Approximate values: calculated results with some random noise added.

For the conduction band offset E_c(CdSe) − E_c(GeS) for F-43m CdSe(110) on Pnma GeS(100), the approximate r²SCAN+rVV10 with HSE06 band edges value is about -1.0 eV.
For an AlInAs2(112) [P-4m2] [zincblende (110)]/LaYO3(100) [Pnma] stack, we find the approximate r²SCAN+rVV10 with HSE06 band edges conduction band offset E_c(AlInAs2) − E_c(LaYO3) to be about -2.29 eV.
With the approximate r²SCAN+rVV10 with HSE06 band edges functional, the conduction band offset E_c(LiBr) − E_c(YCuO2) for a LiBr(100) [Fm-3m]/YCuO2(10-10) [P63/mmc] stack works out to about 0.6 eV.
Q: What is the approximate r²SCAN+rVV10 with HSE06 band edges conduction band offset E_c(InSe) − E_c(TaBO4) for an InSe(0001) [R3m]/TaBO4(110) [I41/amd] stack? A: -0.43 eV.
With the approximate r²SCAN+rVV10 with HSE06 band edges functional, the conduction band offset E_c(Sb2S3) − E_c(Ge) for Pnma Sb2S3(100) on Fd-3m Ge(110) works out to about -0.08 eV.
For reference, the approximate r²SCAN+rVV10 with HSE06 band edges conduction band offset E_c(GeO2) − E_c(CaPdF6) for a GeO2(10-10) [P3121]/CaPdF6(01-12) [R-3] stack is about 2.0 eV.
The value we adopt for the approximate r²SCAN+rVV10 with HSE06 band edges conduction band offset E_c(TaVO5) − E_c(C) of a TaVO5(101) [Pnma]/C(100) [Fd-3m] stack is -3.4 eV.
Going by approximate r²SCAN+rVV10 with HSE06 band edges, the conduction band offset E_c(SrO2) − E_c(MoTe2) for a SrO2(001) [I4/mmm]/MoTe2(0001) [P63/mmc] stack should be about 2.4 eV.
According to approximate r²SCAN+rVV10 with HSE06 band edges, the conduction band offset E_c(GaP) − E_c(Ag2ZnSnS4) for a GaP(100) [F-43m]/Ag2ZnSnS4(001) [I-42m] stack equals 2.78 eV.
What does approximate r²SCAN+rVV10 with HSE06 band edges give for the conduction band offset E_c(Li3N) − E_c(ZnAs) of a Li3N(10-10) [P6/mmm]/ZnAs(100) [Pbca] stack? about 1.21 eV.
Here the conduction band offset E_c(CdGeAs2) − E_c(Si) for a CdGeAs2(100) [I-42d]/Si(110) [Fd-3m] stack is given by approximate r²SCAN+rVV10 with HSE06 band edges as about -0.74 eV.
Within the approximate r²SCAN+rVV10 with HSE06 band edges approximation, the conduction band offset E_c(CaTiO3) − E_c(Lu2O3) for a CaTiO3(100) [Pnma]/Lu2O3(110) [Ia-3] stack takes the value -2.94 eV.
For the conduction band offset E_c(ZrGeO4) − E_c(SrSe) of a ZrGeO4(001) [I41/a]/SrSe(100) [Fm-3m] stack, approximate r²SCAN+rVV10 with HSE06 band edges yields about -0.06 eV.
For reference, the approximate r²SCAN+rVV10 with HSE06 band edges conduction band offset E_c(AuBr) − E_c(Ca4P2O) for an AuBr(001) [P42/ncm]/Ca4P2O(001) [I4/mmm] stack is -0.03 eV.
We report the approximate r²SCAN+rVV10 with HSE06 band edges conduction band offset E_c(NaCl) − E_c(CoAl2O4) for a NaCl(100) [Fm-3m]/CoAl2O4(100) [Fd-3m] stack as about -0.21 eV.
